Properties predicted by machine learning for possibly hypothetical materials (not calculations)

## orthorhombic AlInN2(010) [wurtzite (10-10)] on top of rhombohedral MoS2(0001)
ML-r2SCAN+rVV10 results
remark: this method failed a lab check
work of separation: 0.53 J/m²

## non-crystalline Co71Zr19B10
ML-r2SCAN results
remark: a learned potential made the glass
formation energy: -0.06 eV/atom